formula & functional & remark & ideal work of separation [J/m^2] \\
\hline
FeSe₂ (101) on Si (110), coincidence cell 2 & ML-r2SCAN+rVV10 & this method failed a lab check & 1.6 \\
Na (110) on Ba₂PCl (101̄4) & ML-r2SCAN+rVV10 & this method failed a lab check & 0.4 \\
Fm-3m Rh(110) on F-43m GaSb(100) & ML-r2SCAN+rVV10 & this method failed a lab check & 3.7 \\
ZnGa₂O₄ (110) on Co₂MnGa (110) & ML-r2SCAN+rVV10 & this method failed a lab check & 2.1 \\
Fm-3m CeO2(110) on P63mc AlN(11-20) & ML-r2SCAN+rVV10 & this method failed a lab check & 1.9 \\
In (001) on Ru (101̄0), coincidence cell 4 & ML-r2SCAN+rVV10 & this method failed a lab check & 3.3 \\
Pm-3m PrMg(110) on I4/mmm Ca4P2O(001) & ML-r2SCAN+rVV10 & this method failed a lab check & 0.9 \\
TaO₂ (110) on ScS (100) & ML-r2SCAN+rVV10 & this method failed a lab check & 1.3 \\
HoN (100) on AgI (110) & ML-r2SCAN+rVV10 & this method failed a lab check & 0.6 \\
Pm-3m PdCu3(111) on P63/m AcBr3(10-10) & ML-r2SCAN+rVV10 & this method failed a lab check & 0.5 \\
Ni₃N (0001) on cubic C (110), coincidence cell 3 & ML-r2SCAN+rVV10 & this method failed a lab check & 5.0 \\
FePt (100) on MgPSe₃ (0001) & ML-r2SCAN+rVV10 & this method failed a lab check & 1.6 \\
PaIr₃ (110) on HfGe₂ (010) & ML-r2SCAN+rVV10 & this method failed a lab check & 5.0 \\
R-3m Bi(0001) on P63/mcm Ti5Si3(10-10) & ML-r2SCAN+rVV10 & this method failed a lab check & 2.0 \\
Pd₂Si (112̄1) on Cu₂CdGeTe₄ (110) & ML-r2SCAN+rVV10 & this method failed a lab check & 1.3 \\
P63mc BeO(10-10) on Immm RbO(011) & ML-r2SCAN+rVV10 & this method failed a lab check & 0.2 \\
HgIn (011̄2) on Ba₂SnO₄ (001) & ML-r2SCAN+rVV10 & this method failed a lab check & 0.6 \\
Zr₂Si (101) on NbP (001), coincidence cell 2 & ML-r2SCAN+rVV10 & this method failed a lab check & 3.9 \\
Ibam SiS2(110) on Pnnm FeAs2(010) & ML-r2SCAN+rVV10 & this method failed a lab check & 0.2 \\
WSi₂ (001) on AlInAs₂ (001) [zincblende (100)] & ML-r2SCAN+rVV10 & this method failed a lab check & 1.5 \\
Pnma GeS(001) on Fm-3m RbBr(110) & ML-r2SCAN+rVV10 & this method failed a lab check & 0.2 \\
Ta₂N (101̄0) on RbAgO (110), coincidence cell 2 & ML-r2SCAN+rVV10 & this method failed a lab check & 2.4 \\
Co₂MnSi (110) on Ir (110) & ML-r2SCAN+rVV10 & this method failed a lab check & 5.2 \\
monoclinic ZrO₂ (111̄) on GaPO₄ (101̄2), coincidence cell 3 & ML-r2SCAN+rVV10 & this method failed a lab check & 1.8 \\